Crystal; Space group; Theory; Shear modulus G [GPa]
TlBi15O8F32; P1; ML-r²SCAN+rVV10; 32
potassium thioarsenate (K3AsS4); Pnma; ML-r²SCAN+rVV10; 10